Estimates, from a fitted model

For each compound: ML-estimated Debye temperature [K]; ML-estimated melting temperature T_m [kelvin]; ML-estimated thermal conductivity [W/(m K)]; ML-estimated bulk modulus K [GPa]; ML-estimated shear modulus G [GPa]
cubic lithium calcium phosphide (Li₂Ca₃P) (space group P4₃32): 325 1065 14.3 29.0 14.8
cubic SrTePbSe (space group Fm3̄m): 186 1409 0.71 39.9 22.8
AsFeP₂: 550 1268 11.3 132 113
Ce-Sn-Ga compound CeSn₂Ga: 216 1204 14.4 63 31.3
Eu-Ga compound Eu₅Ga₃: 171 1085 1.32 28.9 17.1
O0.44S0.56: 198 298 3.02 8.6 6.0
rhombohedral thallium vanadium selenide (TlVSe₂) (space group R3̄m): 179 1234 0.91 51 23.3
Zr-Sn compound ZrSn: 294 1942 13.5 105 51
NaHoPdO3: 380 1707 3.20 105 55
Zr2Pt: 204 1876 9.3 144 34.0
barium copper oxide (Ba₄Cu₃O₁₀): 301 1474 1.87 84 33.2
ZrCoBPd: 379 1635 8.3 195 83
cubic strontium rhodium antimonide (Sr₃RhSb) (space group P2₁3): 194 1161 0.87 38.4 18.7
potassium vanadium phosphide (K₂VP₅): 267 1043 2.49 26.0 14.5
NbCoP: 496 1998 11.4 219 124
rhenium molybdenum oxide (Re₂Mo₄O₈): 380 1746 8.6 207 74